Estimated by a model fitted to DFT

film of P63/mmc MnSb(10-10) on Ia-3 Mg3P2(110) by surrogate r²SCAN+rVV10 (remark: this method failed a lab check: work of separation) => work of interfacial separation 1.28 J m⁻²
film of Pnnm Pd2B(110) on Pm-3m SrTiO3(110) by surrogate r²SCAN+rVV10 (remark: this method failed a lab check: work of separation) => work of interfacial separation 1 J m⁻²
film of R-3c IrF3(10-14) on R-3m BaTiF6(01-12) by surrogate r²SCAN+rVV10 => work of interfacial separation 2.02 J m⁻²
film of Fm-3m YP(100) on P4/mbm Hf3Si2(111) by surrogate r²SCAN+rVV10 => work of interfacial separation 1.78 J m⁻²
film of Fm-3m Rh2P(111) on Pnma BaI2(001) by surrogate r²SCAN+rVV10 (remark: this method failed a lab check: work of separation) => work of interfacial separation 0.72 J m⁻²
film of P21/c LaTaO4(001) on Fm-3m LiBr(110) by surrogate r²SCAN+rVV10 => work of interfacial separation 0.87 J m⁻²
film of R3m NiS(11-20) on Fm-3m CdO(100) by surrogate r²SCAN+rVV10 (remark: this method failed a lab check: work of separation) => work of interfacial separation 0.63 J m⁻²
film of Immm V3B4(001) on I41/amd WB(112) by surrogate r²SCAN+rVV10 => work of interfacial separation 5.46 J m⁻²
P6222 NbGe2(10-11) on R-3c GaF3(0001) by surrogate r²SCAN+rVV10 (remark: this method failed a lab check: work of separation) => work of interfacial separation 1.04 J m⁻²
film of I41/amd Mo2N(100) on F-43m AlSb(111)A by surrogate r²SCAN+rVV10 (remark: this method failed a lab check: work of separation) => work of interfacial separation 1.82 J m⁻²
I4/mmm Pa(110) on P63/mcm Hf5Ge3(0001) by surrogate r²SCAN+rVV10 => work of interfacial separation 3.31 J m⁻²
Fm-3m PaN(111) on P-3m1 SrMg2N2(0001) by surrogate r²SCAN+rVV10 (remark: this method failed a lab check: work of separation) => work of interfacial separation 2.17 J m⁻²
Fddd TiSi2(010) on P63/mmc C(0001) by surrogate r²SCAN+rVV10 => work of interfacial separation 0.28 J m⁻²
film of P4/nmm HfSiS(001) on Pca21 HfO2(110) by surrogate r²SCAN+rVV10 (remark: this method failed a lab check: work of separation) => work of interfacial separation 0.54 J m⁻²
Pnnm InS(010) on Pmn21 Cu2HgSiS4(010) by surrogate r²SCAN+rVV10 => work of interfacial separation 0.38 J m⁻²
film of Pm-3m RuAl(110) on R-3m RbLuO2(10-14) by surrogate r²SCAN+rVV10 (remark: this method failed a lab check: work of separation) => work of interfacial separation 0.87 J m⁻²
film of P-6m2 MoP(0001) on P-1 Ca2V2O7(001) by surrogate r²SCAN+rVV10 (remark: this method failed a lab check: work of separation) => work of interfacial separation 1.91 J m⁻²
film of P63/mmc Mg(0001) on F-43m SiC(111)A by surrogate r²SCAN+rVV10 (remark: this method failed a lab check: work of separation) => work of interfacial separation 2.82 J m⁻²
Fm-3m Ag(100) on P-3m1 PtSe2(0001) by surrogate r²SCAN+rVV10 => work of interfacial separation 0.98 J m⁻²
film of Pnma BaCl2(001) on C2/c PrNbO4(22-1) by surrogate r²SCAN+rVV10 => work of interfacial separation 0.8 J m⁻²
P6/mmm SrAg5(11-21) on P2/c YTaO4(001) by surrogate r²SCAN+rVV10 (remark: this method failed a lab check: work of separation) => work of interfacial separation 0.94 J m⁻²
Be(0001) on RuB2(110) (ruthenium diboride structure) by surrogate r²SCAN+rVV10 (remark: this method has passed no lab check, and failed one on pairs that react) => work of separation (WoS) 3.89 J m⁻²
film of R-3m Ti5Al2C3(0001) on Fd-3m LaRu2(110) by surrogate r²SCAN+rVV10 => work of interfacial separation 4.13 J m⁻²
film of P4/mmm MnPt(001) on P21212 Pd7Se4(010) by surrogate r²SCAN+rVV10 => work of interfacial separation 3.21 J m⁻²
film of R-3m KPrO2(10-14) on F-43m ScNiBi(110) by surrogate r²SCAN+rVV10 => work of interfacial separation 0.75 J m⁻²
film of Fm-3m SrTe(100) on P3221 SiO2(10-11) by surrogate r²SCAN+rVV10 => work of interfacial separation 1.34 J m⁻²
Fm-3m Cu(100) on Fm-3m Pt(110) by surrogate r²SCAN+rVV10 => work of interfacial separation 3.83 J m⁻²
film of P4/nmm ZrSiSe(001) on Fm-3m NaF(100) by surrogate r²SCAN+rVV10 (remark: this method failed a lab check: work of separation) => work of interfacial separation 0.28 J m⁻²
Fm-3m ThN(100) on Pm-3m SrTiO3(100) by surrogate r²SCAN+rVV10 (remark: this method failed a lab check: work of separation) => work of interfacial separation 2.19 J m⁻²
film of I4/mmm In(110) on P63/mmc TiSe(10-10) by surrogate r²SCAN+rVV10 => work of interfacial separation 0.93 J m⁻²
film of P-3m1 PtSe2(0001) on P4/mbm Nb3B2(110) by surrogate r²SCAN+rVV10 => work of interfacial separation 2.47 J m⁻²
film of P-6m2 ZrTe(11-20) on Cmcm TaB(010) by surrogate r²SCAN+rVV10 => work of interfacial separation 3.15 J m⁻²